SmSbTe (P4/nmm), (112)-oriented surface; ML-r²SCAN+rVV10; E<sub>vac</sub> − E<sub>F</sub> 4.4 eV
AgAu<sub>3</sub>Zn<sub>5</sub> (P6<sub>3</sub>/mcm), (0001)-oriented surface; ML-DFT-r2SCAN; E<sub>vac</sub> − E<sub>F</sub> 4.4 eV
V<sub>3</sub>Ni<sub>13</sub> (Im-3m), (111)-oriented surface; ML-DFT-r2SCAN; E<sub>vac</sub> − E<sub>F</sub> 5.0 eV
Ca<sub>4</sub>YIr (I4/m), (121)-oriented surface; ML-DFT-r2SCAN; E<sub>vac</sub> − E<sub>F</sub> 2.8 eV